Estimated by a model fitted to DFT

[ML-r²SCAN+rVV10] tetragonal WSi2(001) on top of ε-GaSe(0001) (remark: this method failed a lab check: work of separation): work of separation (WoS) = 0.4 J/m^2
[ML-r²SCAN+rVV10] cubic SrN2O6(110) on top of cubic CeO2(110): work of separation (WoS) = 0.6 J/m^2
[ML-r²SCAN+rVV10] 413 MAX phase AlTi4N3(0001) on top of cubic Si(111) (remark: this method failed a lab check: work of separation): work of separation (WoS) = 4 J/m^2
[ML-r²SCAN+rVV10] tetragonal CoSn2(100) on top of cubic Rb2Se(111) (remark: this method failed a lab check: work of separation): work of separation (WoS) = 0.5 J/m^2
[ML-r²SCAN+rVV10] orthorhombic Cr3C2(100) on top of ZrSi2-type HfGe2(010): work of separation (WoS) = 3.9 J/m^2
[ML-r²SCAN+rVV10] P63mc MoN(11-20) on Fm-3m PrH2(110): work of separation (WoS) = 2.5 J/m^2
[ML-r²SCAN+rVV10] I-43m Pd16S7(110) on Fm-3m Pb(110): work of separation (WoS) = 2.2 J/m^2
[ML-r²SCAN+rVV10] Pm-3m CoGa(110) on Pm-3m TiRe(100): work of separation (WoS) = 4.4 J/m^2
[ML-r²SCAN+rVV10] tetragonal Mo2B(101) on top of α-SnWO4(010) (remark: this method failed a lab check: work of separation): work of separation (WoS) = 1.8 J/m^2
[ML-r²SCAN+rVV10] orthorhombic Ag3Sn(100) on top of CsCl-type NdCd(110): work of separation (WoS) = 1.9 J/m^2
[ML-r²SCAN+rVV10] Pm-3m TiTc(111) on P41212 TeO2(110) (remark: this method failed a lab check: work of separation): work of separation (WoS) = 4.7 J/m^2
[ML-r²SCAN+rVV10] D022 NbGa3(101) on top of cubic LaRh2(111): work of separation (WoS) = 3.2 J/m^2
[ML-r²SCAN+rVV10] rhombohedral SrSn2As2(0001) on top of CrB-type TaB(001): work of separation (WoS) = 1.9 J/m^2
[ML-r²SCAN+rVV10] monoclinic NbTe2(20-1) on top of monoclinic V2O5(001) (remark: this method failed a lab check: work of separation): work of separation (WoS) = 0.3 J/m^2
[ML-r²SCAN+rVV10] Cmcm InI(010) on P3121 GeO2(10-11): work of separation (WoS) = 0.8 J/m^2
[ML-r²SCAN+rVV10] cubic LaRu2(100) on top of cubic LaAlO3(100) (remark: this method failed a lab check: work of separation): work of separation (WoS) = 2.1 J/m^2
[ML-r²SCAN+rVV10] tetragonal ZrO2(001) on top of orthorhombic ZnSiN2(010): work of separation (WoS) = 3.1 J/m^2
[ML-r²SCAN+rVV10] cubic GaP(110) on top of PbFCl-type NdOCl(001): work of separation (WoS) = 0.3 J/m^2
[ML-r²SCAN+rVV10] tetragonal Sn(100) on top of PuBr3-type DyCl3(010) (remark: this method failed a lab check: work of separation): work of separation (WoS) = 0.3 J/m^2